Formula  Symmetry  System  Method  Remark  Transition level above valence band (0/-1) [eV]
MgBeSn<sub>2</sub>As<sub>4</sub>  I-4, no. 82  Mn substitutional on Sn (MnSn)  ML-r²SCAN+rVV10 with HSE06 band edges  further charges may be stable  0.32
Ag<sub>2</sub>CdSiTe<sub>4</sub>  I-42m, no. 121  vacant Ag site (VAg)  ML-r²SCAN+rVV10 with HSE06 band edges  further charges may be stable  0.04
MgCuP  Pnma, no. 62  Si substitutional on P (SiP)  ML-HSE06  further charges may be stable  0.00
InSb  F-43m, no. 216  Mg substitutional on In (MgIn)  ML-r²SCAN+rVV10 with HSE06 band edges  further charges may be stable  0.03